# Surrogate-model predictions for materials that may not exist

We ran ML-GGA-PBEsol on the (110) surface of orthorhombic NbWZr (Imma) and found that its work function is 3.7 eV. We ran ML-HSE on triclinic C<sub>36</sub>H<sub>30</sub>Cl<sub>2</sub>P<sub>2</sub>Pd (P-1) and found that its predicted energy band gap is 3.6 eV.